Estimates from a network trained on simulations for known or invented materials (not calculations).

VGa11Fe18Co6Ni3 (P6_3mc)
functional: ML-r2SCAN meta-GGA
lattice vibrational free energy at 298 K: -6 meV/atom

VSnIr3O12F4 (P21)
functional: ML-r²SCAN+rVV10
lattice vibrational free energy at 298 K: 46 meV/atom

Ba7Cr(BO3)6 (P-1)
functional: ML-r²SCAN+U
lattice vibrational free energy at 298 K: 49 meV/atom

GdNa2O5 (Pbam)
functional: ML-r²SCAN+U
lattice vibrational free energy at 298 K: 23 meV/atom

samarium(III) metaphosphate (SmP3O9) (C222_1)
functional: ML-r2SCAN meta-GGA
lattice vibrational free energy at 298 K: 73 meV/atom

Ge(SI3)2 (Pa-3)
functional: ML-r2SCAN meta-GGA
lattice vibrational free energy at 298 K: -68 meV/atom

CaAl2Sn2O8 (P-3c1)
functional: ML-r2SCAN meta-GGA
lattice vibrational free energy at 298 K: 54 meV/atom

Sc2IBr2 (C2/m)
functional: ML-r²SCAN+rVV10
lattice vibrational free energy at 298 K: -38 meV/atom

ZnFeO(AsO4) (C2/c)
functional: ML-r²SCAN+U
lattice vibrational free energy at 298 K: 43 meV/atom

HgNiNpO6 (C2)
functional: ML-r²SCAN+U
lattice vibrational free energy at 298 K: 23 meV/atom

LiScIn4S8 (R3m)
functional: ML-r2SCAN meta-GGA
lattice vibrational free energy at 298 K: -9 meV/atom

MgMn3W2S3O8 (P-1)
functional: ML-r²SCAN+U
lattice vibrational free energy at 298 K: 30 meV/atom

CdAl4P4Se (R3m)
functional: ML-r²SCAN+rVV10
lattice vibrational free energy at 298 K: 14 meV/atom

CsZnAuS2 (Pcca)
functional: ML-r²SCAN+rVV10
lattice vibrational free energy at 298 K: -48 meV/atom

ordered Ba0.75Sr0.25SnO3 (I4_122)
functional: ML-r2SCAN meta-GGA
lattice vibrational free energy at 298 K: 20 meV/atom

ordered BeSnSb1.5P0.5 (C2)
functional: ML-r2SCAN meta-GGA
lattice vibrational free energy at 298 K: -9 meV/atom